{"compound": "interface between Pt (111) and BaO (001)", "method": "ML-r2SCAN+rVV10", "spacing [Å]": 2.5}
{"compound": "Al10TiBa3O20", "space_group": "#12", "method": "ML-DFT-r2SCAN", "distance to the next valence band [eV]": 0.01}
{"compound": "RhTbCa3O6", "space_group": "#129", "method": "ML-DFT-r2SCAN", "highest phonon frequency [cm-1]": 665}
{"compound": "CoLa3N", "space_group": "#65", "method": "ML-r2SCAN+rVV10", "remark": "probably metallic, and in good metals electrons carry most of the heat", "minimum lattice thermal conductivity [W/(m K)]": 0.47}
{"compound": "HoCoSi", "space_group": "C2/m", "method": "ML-DFT-r2SCAN", "lowest plasmon [eV]": 17}
{"compound": "Pd4Ag2CrSb4", "space_group": "#6", "method": "ML-DFT-r2SCAN", "mean sound speed [km/s]": 1.8}
{"compound": "Pd2Th4AsP", "space_group": "#6", "method": "ML-DFT-r2SCAN", "daylight through a 10 nm film [%]": 37}
{"compound": "cubic CdF2 (110)/hexagonal AlN (10-10) interface", "method": "ML-r2SCAN+rVV10", "shortest distance across [Å]": 1.8}